Output of a DFT surrogate (not first-principles results):

LiNaO7P2Zn (P21/c, #14), at 300 K by ML-r²SCAN → isotopically pure lattice thermal conductivity 1.52 W/(m K)
Sr2SiTe2Se2 (P21/m), at 300 K by ML-r2SCAN+rVV10 → isotopically pure lattice thermal conductivity 0.71 W/(m K)
BiDyO4 (P21/c, #14), at 300 K by ML-r²SCAN → isotopically pure lattice thermal conductivity 3.02 W/(m K)
AlBaIO6 (P312, #149) by ML-r²SCAN → mean lattice thermal conductivity with one isotope of each element at 300 K by the Boltzmann equation in r2SCAN 6.9 W/(m K)
InMg2MnSe4 (Cm, #8) by ML-r2SCAN+rVV10 → mean lattice thermal conductivity with one isotope of each element at 300 K by the Boltzmann equation in r2SCAN 1.92 W/(m K)
MgPSbSn (Cc, #9), at 300 K by ML-r2SCAN+rVV10 → isotopically pure lattice thermal conductivity 8.6 W/(m K)
B2O9Rh4 (P-3c1, #165), temperature: 300 by ML-r²SCAN → mean lattice thermal conductivity with one isotope of each element at 300 K by the Boltzmann equation in r2SCAN 31.6 W/(m K)
GeO5Sc2 (Cmc21, #36), at 300 K by ML-r²SCAN → isotopically pure lattice thermal conductivity 10.7 W/(m K)
In2S5Si (C2/m, #12), temperature: 300 by ML-r²SCAN → mean lattice thermal conductivity with one isotope of each element at 300 K by the Boltzmann equation in r2SCAN 1.86 W/(m K)
AlSbSe2Zn2 (Imm2, #44), temperature: 300 by ML-r²SCAN → mean lattice thermal conductivity with one isotope of each element at 300 K by the Boltzmann equation in r2SCAN 10.4 W/(m K)
AlBa2FN2 (Pnma, #62), at 300 K by ML-r²SCAN → isotopically pure lattice thermal conductivity 2.43 W/(m K)
Ba4Nb2O12W (P-1, #2), at 300 K by ML-r²SCAN → isotopically pure lattice thermal conductivity 1.57 W/(m K)
Cs3Cu3Ge2 (R-3m, #166), at 300 K by ML-r²SCAN → isotopically pure lattice thermal conductivity 0.43 W/(m K)
As2S2Si2U (P-3m1, #164), temperature: 300 by ML-r2SCAN+D4 → mean lattice thermal conductivity with one isotope of each element at 300 K by the Boltzmann equation in r2SCAN 18.3 W/(m K)
NdRbS2 (R3, #146), at 300 K by ML-r2SCAN+rVV10 → isotopically pure lattice thermal conductivity 2.76 W/(m K)
Hf3Zr3SiGeO16 (C222) by ML-r²SCAN → mean lattice thermal conductivity with one isotope of each element at 300 K by the Boltzmann equation in r2SCAN 4.8 W/(m K)
MgSe4 (P41212, #92), temperature: 300 by ML-r2SCAN+rVV10 → mean lattice thermal conductivity with one isotope of each element at 300 K by the Boltzmann equation in r2SCAN 1.69 W/(m K)
O12RbSb2Sr3Zn (P-1, #2), at 300 K by ML-r²SCAN → isotopically pure lattice thermal conductivity 1.69 W/(m K)
Hg2Ni3TeO8 (P4332), at 300 K by ML-r2SCAN+U → isotopically pure lattice thermal conductivity 3.21 W/(m K)
H2SeTh (P1, #1), at 300 K by ML-r²SCAN → isotopically pure lattice thermal conductivity 10.1 W/(m K)
K2PdBrCl3 (Amm2), at 300 K by ML-r2SCAN+rVV10 → isotopically pure lattice thermal conductivity 0.78 W/(m K)
CdCl2 (Fm-3m, #225) by ML-r²SCAN → mean lattice thermal conductivity with one isotope of each element at 300 K by the Boltzmann equation in r2SCAN 2.07 W/(m K)
Zn40Te32S7O (Cmcm), temperature: 300 by ML-r²SCAN → mean lattice thermal conductivity with one isotope of each element at 300 K by the Boltzmann equation in r2SCAN 3.4 W/(m K)
Al16O23 (C2, #5), at 300 K by ML-r²SCAN → isotopically pure lattice thermal conductivity 19.2 W/(m K)